Neural-network predictions for known or invented materials (not first-principles results):

Q: What does ML-r2SCAN+rVV10 give for amorphous In34Ga30Nb24Sb12 oxide (remark: a learned potential made the glass)?
A: The elastic modulus is 100 GPa.

Q: What does ML-HSE06 give for I at the O position in Au2(SeO3)2(SeO4) in No. 36 (remark: further charges may be stable)?
A: The trap level E_t − E_v (1+/0) is 2.1 eV.

Task: estimate the ML-r2SCAN with HSE06's shift result for amorphous Ga80Si20 oxide (remark: a learned potential made the glass; this method failed a lab check).
Answer: predicted Tauc gap energy E_T 3.8 eV

Q: What does ML-r2SCAN with HSE06 band edges give for a vacant S site in manganese iron sulfide MnFe2S4 in No. 82 (at the defect's most favorable μ limit) (remark: further charges may be stable)?
A: The formation energy with the Fermi level at midgap is 2.2 eV.